Formula; Symmetry; Case; Method; Remark; Result
Zn(0001)–1L WSSe (S side down) interface; -; -; ML-r2SCAN+rVV10; -; unrelaxed work of separation 0.45 J/m²
amorphous Si63Al21B16 oxide; -; -; ML-r2SCAN with HSE06's shift; "a learned potential made the glass; this method failed a lab check"; estimated Tauc gap 7.14 eV
MnBi2O4; Fd-3m; -; ML-HSE06; -; electronic permittivity 5.09
Ba2In2O5(100) [Ima2]/AuSn4(110) [Ccce] junction; -; -; ML-r2SCAN+rVV10; this method failed a lab check; work of separation 1.96 J/m²
AgInS2; P21/m; neutral vacancy on the sulfur sublattice (V(S)), S-rich; ML-r2SCAN+D4; -; formation energy 1.86 eV
a-Ge0.32Se0.49S0.19; -; -; an ML model of a learned potential; -; density 3.59 g/cm³
LaCoPtP2; P4/nmm; -; ML-HSE06; -; estimated band gap 0.00 eV
CsGd3F10; Fm-3m; -; ML-r2SCAN; without LO-TO splitting; highest zone-center phonon 485 cm-1
AuIn2(111)–1L MoS2 interface; -; -; ML-r2SCAN+rVV10 with HSE06 band edges; this method failed a lab check; electron barrier 0.42 eV
AlPSe4; I-4; -; ML-r2SCAN+rVV10; -; hole mass 0.89 m_e
Cu2CdSiTe4; I-42m; indium on the cadmium site (In(Cd)); ML-DD-RSH-CAM; further charges may be stable; transition level above valence band (0/-1) 1.40 eV
C6H4Br2S; P-1; -; ML-HSE06; -; estimated band gap 3.61 eV
K5AuO2Te; P4/mmm; (100) surface, from the bulk band edges; ML-HSE06; -; ionization potential 2.81 eV
Ac3YTe2S4; P-4m2; -; ML-HSE06; -; estimated band gap 1.50 eV
(111)-oriented Li5FeF8 surface; Cmmm; from the bulk band edges; ML-HSE06; -; ionization potential 8.83 eV
ZnV2Te2O10; P-1; at 300 K; ML-r2SCAN; -; isotopically pure lattice thermal conductivity 2.86 W/(m K)